## W$_5$ReC$_6$ (P$\bar{6}$2m, No. 189)
ML-DFT-r2SCAN results
estimated bandgap energy: 0.00 eV

## AlMo2N5 (P-3)
ML-DFT-r2SCAN results
estimated bandgap energy: 0.16 eV

## La4Sb2Te (I-42d)
ML-DFT-r2SCAN results
estimated bandgap energy: 0.00 eV

## Sr3Ca3Sn3Hg2Pb3Cl26 (C2/c)
ML-DFT-r2SCAN results
estimated bandgap energy: 2.66 eV

## CuMnCl$_6$ (Cmcm, No. 63)
ML-r2SCAN+U+rVV10 results
estimated bandgap energy: 0.21 eV

## C13H18ClNO2S (P-1)
ML-r2SCAN+rVV10 results
estimated bandgap energy: 4.03 eV

## Th$_2$(GaO$_4$)(SbO$_4$) (R$\bar{3}$c, No. 167)
ML-DFT-r2SCAN results
estimated bandgap energy: 3.59 eV

## Rb$_3$In$_2$As$_3$ (Cmme, No. 67)
ML-DFT-r2SCAN results
estimated bandgap energy: 0.89 eV

## Mo2RbCs3S8 (P-3m1)
ML-r2SCAN+rVV10 results
estimated bandgap energy: 2.03 eV

## Y5Ti5Sn6 (Amm2)
ML-DFT-r2SCAN results
estimated bandgap energy: 0.00 eV

## C9H27Ge4 (R-3)
ML-r2SCAN+rVV10 results
estimated bandgap energy: 4.46 eV

## Ba$_2$CdH$_4$F$_2$ (P$\bar{1}$, No. 2)
ML-DFT-r2SCAN results
estimated bandgap energy: 3.17 eV